Compound  Symmetry  Theory  Debye temperature θ_D from the average phonon frequency [K]
Ca3LuAl3O9  P21212  ML-DFT-r2SCAN  746
LaO₄RbSi  P2₁2₁2₁  ML-DFT-r2SCAN  697
Nb₃S  I4̄2m  ML-r2SCAN+rVV10  400
SbCO3  R-3m  ML-r2SCAN+rVV10  996